Estimates for ideal, clean interfaces

surrogate r2SCAN+rVV10 predicts that a film of orthorhombic PtGe2 (010) on cubic Ca (111) has a work of separation of 2.18 J/m². surrogate r2SCAN+rVV10 predicts that a film of cubic YSe (100) on tetragonal Ni3P (110) has a work of separation of 2.07 J/m². surrogate r2SCAN+rVV10 gives a W (110) coating on V-terminated cubic perovskite-type SrVO3 (001) (remark: this method has passed no lab check, and failed one on pairs that react) a work of separation of 3.13 J/m². surrogate r2SCAN+rVV10 gives a film of hexagonal Ru (10-11) on rock-salt LiF (100) (remark: this method failed a lab check: work of separation) a work of separation of 0.44 J/m².